| Crystal | Theory | Remark | Φ<sub>Bn</sub> [eV] |
|---|---|---|---|
| TiAl(001) contact on RbSmS<sub>2</sub>(10-14) | ML-r²SCAN+rVV10 with HSE06 band edges | this method failed a lab check; 4f levels left out | 0.2 |